NaLuHf4P2N4O9 in P21
functional: ML-r²SCAN
maximum d33 over all directions: 3.9 pC/N

BC₃Na₃O₉ in Ama2
functional: ML-r²SCAN
maximum d33 over all directions: 5.9 pC/N